Estimates, from a fitted model

# ML-estimated Debye temperature θ_D [K]; ML-estimated shear modulus μ [gigapascals]; ML-estimated bulk modulus [gigapascals]; ML-estimated average atomic volume [Å³]
YC2O2 is 402, 36, 93, 12.7
Al1.01Co0.4455Si0.0495Ni0.495 is 551, 90, 167, 12.0
NdRu4Al12 is 438, 76, 128, 15.8
Ga2Fe3B2 is 487, 90, 177, 10.5
H2InN is 293, 19, 26.5, 13.0
MoS1.58Se0.42 is 299, 39, 54, 18.2
Sr0.85Eu0.15 is 131, 5.8, 12.0, 54
N3Ni2Pr3Sr2 is 264, 35, 76, 21
Ti2Ir is 329, 68, 188, 15.6
Co6W6N is 394, 140, 348, 12.4
Ru2ScSi (Fm-3m) is 471, 110, 218, 14.1
LuGa4.96Pd0.04Co is 349, 58, 102, 16.8
Au1.8Co0.2Pb0.951 is 138, 22, 95, 20
Ba3Rh4Pd4 is 198, 33, 95, 20
BaCuGe is 213, 22, 50, 26
Eu2Si3Ni0.8Pd0.2 is 307, 46, 74, 21
Co3Hf2S2 is 351, 79, 161, 14.4
YGaCo is 335, 48, 86, 18.2
HoMg2Si2 is 415, 49, 70, 20
Te2Pd0.8Au0.2 (P-3m1) is 204, 26, 62, 24
EuGd2Ag3Ge3 is 254, 44, 79, 21
MgBi is 159, 16, 35.3, 29
AgBi is 120, 12, 49.6, 25
Ti0.16S0.84 is 252, 15, 23.3, 21
Co0.7Ni0.3 is 463, 80, 190, 11.0
Ho1.84RhMg3.16 is 253, 27, 57, 23
Ir0.58Rh0.324Nb0.036Se2 is 229, 42, 110, 19.1
TaGe is 323, 90, 185, 16.7
PrFe4Ge4 is 380, 68, 130, 15.3
LuCu4F is 282, 47, 123, 13.6
Tl(FeSe)2 (I4/mmm) is 169, 17, 38.6, 21
Ni2NF (Pna2_1) is 455, 66, 153, 10.0